The numbers that follow are not calculations or measurements: all are machine-learned estimates of what the specified method would give. Some random noise has been added.

In estimated HSE06, the binding energy of the complex (neutral pair from neutral constituents, isolated defects minus complex) associated with a vacancy of O next to Pt on Zr's site in HfZrO4 (Pc, an ordered alloy) is 4.41 eV.
Question: For the hydrogen interstitial adjacent to silicon replacing sulfur in zinc blende ZnS, what is the binding energy (positive if they attract) (between neutral defects) in estimated HSE06? Answer: about 3.8 eV.
If you need the pairing energy (positive means attraction) for neutral pair from neutral constituents for a P dopant on an O site neighboring a Hf dopant on a Sn site (P_O–Hf_Sn) in cassiterite (tin(IV) oxide), estimated HSE06 gives -0.1 eV.
We consider a defect pair of interstitial Fe and a substitutional Re impurity at the In site in zinc-blende InP, for which the estimated HSE06 complex binding energy (energy cost of separating the pair) for neutral defects is about 1.3 eV.
Result for Co on Ga's site next to interstitial H in zinc-blende GaAs (F-43m), estimated HSE06 level, binding energy (positive if they attract) (between neutral defects): 1.5 eV.
The entry for an iron–boron defect pair (Fe_Ti–B_i) in rutile titania records the estimated HSE06 E_bind (> 0 is attractive) for neutral pair from neutral constituents as 3.7 eV.
